Estimates, from a fitted model

# ML-estimated bandgap [eV]; ML-estimated compression modulus [GPa]; ML-estimated formation energy [eV atom⁻¹]; ML-estimated coefficient of thermal expansion [10⁻⁶/K]; ML-estimated thermal conductivity [W/m·K]
Cs3Y1.68Sb0.32Br9: 3.72, 13.4, -2.0, 32.5, 0.410
Na4RuO4 [I4/m]: 1.07, 51, -1.6, 23.4, 3.16
lutetium indium telluride (LuIn6Te10): 0.94, 26.6, -0.56, 11.5, 0.70
Ni2Cu2P2H12O15: 3.29, 56, -1.4, 13.1, 2.88
Cd2TeS: 1.66, 52, -0.62, 5.0, 2.93
zirconium titanium sulfide (Zr0.59Ti0.41S3) [P2_1/m, No. 11]: 1.45, 46.6, -1.5, 12.4, 3.45
KFe0.75Co0.25Se2: 0.94, 24.1, -0.8, 21.3, 1.60
cerium copper oxide (CeCuO3) [R-3c, No. 167]: 1.47, 157, -2.5, 10.6, 4.40
Nd5Cd3As3WO9: 1.18, 99, -2.4, 9.9, 1.74
Ir0.651C0.279Pt0.03Cu0.01Te1.98S0.04Bi0.01 [P-3m1, No. 164]: 0.53, 47.9, -0.14, 13.1, 1.88
BaZnSeO: 3.33, 58, -2.0, 15.8, 2.01
aluminum cobalt oxide (AlCoO3): 2.43, 237, -2.4, 7.4, 11.4
CuGaS1.1Se0.9: 2.11, 81, -0.66, 9.1, 3.78
Ba1.724H2.447Br0.5Cl0.5: 3.25, 29.6, -1.3, 20.5, 1.69
EuCu2GeTe4: 1.02, 39.5, -0.58, 12.3, 1.36
Cs2AgBi0.16Sb0.84Br6: 2.14, 22.8, -1.2, 25.9, 0.362